ML-r2SCAN gives Ti2CrCoPt2Al2 (#115) a vibrational free energy (100 K) of 37.8 meV/atom.

ML-r2SCAN gives IrCuC2 (#38) a vibrational free energy (100 K) of 75.5 meV/atom.

ML-r2SCAN predicts that Na2ZnTe2 (#36) has a vibrational free energy (100 K) of 13.2 meV/atom.

ML-r2SCAN+rVV10 predicts that AgPSeO2 (#146) has a vibrational free energy (100 K) of 58.5 meV/atom.